Throughout this document, values are a machine-learned model's estimates of what the named functional would produce, not calculations or measurements. Some random noise has been added.

In the case of a complex of oxygen-site arsenic and tin-site cadmium in rutile stannic oxide (P4_2/mnm, no. 136), the binding energy of the complex for neutral pair from neutral constituents (isolated defects minus complex) from ML-predicted hybrid DFT (HSE06) is 3.35 eV.
Within ML-predicted hybrid DFT (HSE06), the binding energy (positive if they attract) (between neutral defects) for a complex of Ru substituting for Hf and interstitial Mo in monoclinic hafnia comes to 6.24 eV.
In ML-predicted hybrid DFT (HSE06), the binding energy of the complex (neutral pair from neutral constituents, positive if bound) associated with an In–Fe defect pair (In$_\text{Hf}$–Fe$_\text{Hf}$) in o-HfO$_2$ (Pca2$_1$) is about 0.8 eV.
ML-predicted hybrid DFT (HSE06) binding energy (positive if they attract) (between neutral defects) for Pd on Ga's site next to interstitial Ni in zinc-blende GaP (F-43m): 1.0 eV.
The ML-predicted hybrid DFT (HSE06) number for the binding energy Eb (> 0 is attractive) for neutral pair from neutral constituents of W_{B}-Br_{N} in boron nitride (#216) is -0.6 eV.
System: a complex of an indium vacancy defect and a vanadium dopant on a gallium site in IGZO (P2/m, monoclinic, ordered alloy structure); functional: ML-predicted hybrid DFT (HSE06); complex binding energy (energy cost of separating the pair) for neutral defects: 4.1 eV.
Within the ML-predicted hybrid DFT (HSE06) approximation, the binding energy (positive if they attract) (between neutral defects) for Na on C's site next to W on C's site in C (Fd-3m) takes the value about 4.5 eV.
